Machine-learning estimates, not calculations

Fd-3m PrPt2(110) on Fd-3m ZrW2(110) by estimated r2SCAN+rVV10 => interfacial work of separation 4.9 J m⁻²